# A fitted model's guesses for possibly hypothetical materials

Formula  Symmetry  Case  Functional  Remark  Result
Ba6Te3Se2S  C2/m  -  ML-r2SCAN+rVV10  without LO-TO splitting  highest-frequency Γ mode without LO–TO splitting 164 1/cm
ScO  Pmmn  -  ML-r²SCAN  -  resistivity ρ at 300 K 42.2 μΩ-cm
monoclinic Hf5Nb8S22  P2/c  -  ML-r2SCAN+rVV10  -  bulk modulus K 60 GPa
triclinic GdAlTiO5  P-1  -  ML-r2SCAN+U  -  m_e* 3.9 m_0
(0001)-oriented rhombohedral HgAlSbTe surface  R3m  -  ML-r2SCAN+rVV10  -  surface energy per unit area 0.44 J/m²
tetragonal ScTi2Mn  I4/mmm  -  ML-r²SCAN  -  estimated band gap 0.00 eV
(011)-oriented orthorhombic Ca6Ga5 surface  Immm  -  ML-r²SCAN  -  electron work function 2.90 eV
cubic CdSe (110) on top of orthorhombic Sb2S3 (100)  -  -  ML-r2SCAN+rVV10 with HSE06 band edges  -  valence band step from the substrate to the film 0.07 eV
CaRhIrS4  Imma  -  ML-r²SCAN  -  shear modulus G 26.2 GPa
trigonal Ca4Sb2O9  P-3c1  -  ML-r²SCAN  -  clamped-ion permittivity ε_∞ computed with the r2SCAN functional 3.42
orthorhombic SrCaSn  Pnma  Li replacing Ca  ML-HSE06  further charges may be stable  acceptor level (0/-1) above E_v 0.00 eV
B-terminated YB2 (0001)–RuAl (110) interface  -  -  ML-r2SCAN+rVV10  this method failed a lab check  work of separation (WoS) 5.30 J/m²
triclinic Nb2CrRh  P1  -  ML-r²SCAN  without LO-TO splitting  highest-frequency Γ mode without LO–TO splitting 281 1/cm
RhTe2–ML HfSe2 interface  -  -  ML-r2SCAN+rVV10  -  rigid work of separation 0.28 J/m²
orthorhombic SrNbVO6  Pmc2_1  -  ML-r2SCAN+rVV10  -  formation energy -2.99 eV/atom
monoclinic Mg2BiCl  C2/c  -  ML-r2SCAN+rVV10  -  bulk modulus K 31.3 GPa
Zn0.125Mg0.875Se0.875Te0.125/Al0.5625In0.4375As interface, (001) orientation, at the in-plane lattice constant of GaAs  -  -  ML-HSE06 + SOC  this method failed a lab check  conduction band step from the first layer to the second layer -0.11 eV
LaNi5  P6/mmm  -  ML-r2SCAN, quasi-harmonic to first order  -  average linear CTE at room temperature (r2SCAN) 11.2 ppm/°C
orthorhombic nickel aluminate  Imma  -  ML-HSE06, on the structure from r2SCAN+U  -  optical dielectric constant 3.36
monoclinic Ba2Zn2Al3  C2/m  -  ML-r²SCAN  -  shear modulus G 23.4 GPa
orthorhombic MgBeF4  Cmcm  -  ML-r2SCANh  -  estimated band gap 7.71 eV
hexagonal Nb3Se4 (10-10)/tetragonal SnO2 (100) interface  -  -  ML-r2SCAN+rVV10  this method failed a lab check  work of interfacial separation 1.53 J/m²
cubic NiTeSi  F-43m  -  ML-r²SCAN  -  resistivity ρ at 300 K 25.6 μΩ-cm
InP0.25As0.75/In0.3125Al0.6875As0.9375P0.0625 interface, (110) orientation, at the in-plane lattice constant of InAs  -  -  ML-HSE06 + SOC  this method failed a lab check  conduction band step from the first layer to the second layer 0.57 eV